These calculated values have been blurred a little, so none is exact.

The table lists the approximate DFT-HSE06 binding energy for (O_N-N_i)⁺¹ from O_N⁺¹ + N_i⁰ (positive means attraction) for an O dopant on a N site paired with interstitial N in wurtzite AlN (remark: the host may rearrange around O_N–N_i(+1)) as 0.2 eV.
The predicted binding energy for (Ga_Al-Ti_Al)⁺¹ from Ga_Al⁰ + Ti_Al⁺¹ (positive means attraction) for a Ga dopant on an Al site paired with a Ti dopant on an Al site in w-AlN, using approximate PBE0, is -0.35 eV.
[approximate DFT-HSE06] The binding energy for (Mo_In-Zr_In)⁺⁴ from Mo_In⁺³ + Zr_In⁺¹ (positive means attraction) for a Mo dopant on an In site paired with a Zr dopant on an In site in bixbyite In2O3 is -0.7 eV.
Applied to a Cu dopant on a Zn site paired with a Si dopant on a Zn site in zincite (ZnO), approximate DFT-HSE06 gives the binding energy for (Cu_Zn-Si_Zn)⁺¹ from Cu_Zn⁰ + Si_Zn⁺² + e⁻ (positive means attraction) as 1.0 eV.
For a vacant W site paired with a H interstitial defect in 2H-WSe2, the approximate DFT-HSE06 binding energy for (Va_W-H_i)⁻² from Va_W⁻² + H_i⁰ (positive means attraction) is about 1.96 eV.
